Surrogate-model predictions

compound & space group & system & theory & remark & result \\
\hline
diamond cubic Si & Fd-3m, cubic & (Be$_{\mathrm{Si}}$–Sn$_{\mathrm{Si}}$) defect complex & estimated HSE06 hybrid DFT & - & pair binding energy for Be$_{\mathrm{Si}}$[2−] + Sn$_{\mathrm{Si}}$[0] + h⁺ ⇌ (Be$_{\mathrm{Si}}$–Sn$_{\mathrm{Si}}$)[−] (positive if bound) 0.47 eV \\
ferroelectric orthorhombic HfO$_{2}$ & - & (Lu$_{\mathrm{Hf}}$–Y$_{\mathrm{Hf}}$) defect complex & ML-predicted HSE06 hybrid DFT & - & pair binding energy for Fermi level at the host's own trapped hole's level (positive if bound) 0.7 eV \\
α-quartz GeO$_{2}$ & P3$_{1}$21, trigonal & (Sn$_{\mathrm{Ge}}$–N$_{\mathrm{i}}$) defect complex & surrogate HSE06 hybrid DFT & shallow levels aren't counted & acceptor level (−/0) above E$_{v}$ 3.45 eV \\
β-Ga$_{2}$O$_{3}$ & C2/m, monoclinic & (Mo$_{\mathrm{Ga}}$–Mo$_{\mathrm{Ga}}$) defect complex & estimated HSE06 hybrid DFT & - & pair binding energy for neutral defects (positive if bound) 0.19 eV \\
zinc-blende SiGe & F-43m & Au on Ge's site next to Sb on Si's site, an ordered alloy & surrogate HSE06 hybrid DFT & - & pair binding energy for E$_{F}$ at the CBM (positive if bound) 1.07 eV \\
InGaZnO4 & P2/m & B migration by the interstitial mechanism, ordered crystalline, charge +1 & ML-predicted r2SCAN meta-GGA & - & migration barrier 1.28 eV \\
bixbyite In2O3 & Ia-3 & Fe on In's site next to Zn on In's site & ML-estimated HSE06 hybrid DFT & - & pair binding energy for Fe$_{\mathrm{In}}$[+] + Zn$_{\mathrm{In}}$[+] ⇌ (Fe$_{\mathrm{In}}$–Zn$_{\mathrm{In}}$)[2+] (positive if bound) 0.08 eV \\
cuprite (Cu$_{2}$O) & - & (C$_{\mathrm{O}}$–S$_{\mathrm{O}}$) defect complex & estimated HSE06 hybrid DFT & - & pair binding energy for C$_{\mathrm{O}}$[2−] + S$_{\mathrm{O}}$[0] ⇌ (C$_{\mathrm{O}}$–S$_{\mathrm{O}}$)[2−] (positive if bound) 0.17 eV \\
ZrHfO$_{4}$ & Pc, monoclinic & (Cu$_{\mathrm{Hf}}$–Mg$_{\mathrm{Zr}}$) defect complex, ordered alloy & surrogate HSE06 hybrid DFT & - & pair binding energy for neutral defects (positive if bound) 1.38 eV \\
β-Si$_{3}$N$_{4}$ & P6$_{3}$/m, hexagonal & (Ga$_{\mathrm{Si}}$–Mn$_{\mathrm{i}}$) defect complex & surrogate HSE06 hybrid DFT & - & pair binding energy for Ga$_{\mathrm{Si}}$[−] + Mn$_{\mathrm{i}}$[0] ⇌ (Ga$_{\mathrm{Si}}$–Mn$_{\mathrm{i}}$)[−] (positive if bound) 0.19 eV \\
hexagonal GaN & - & (Y$_{\mathrm{Ga}}$–Cl$_{\mathrm{i}}$) defect complex & ML-HSE06 hybrid DFT & shallow levels aren't counted & donor level (0/+) above E$_{v}$ 2.3 eV \\
hexagonal La$_{2}$O$_{3}$ & - & vacancy-mediated C diffusion on the O sublattice, -2 charge state & ML-estimated HSE06 hybrid DFT & - & migration barrier 2.27 eV \\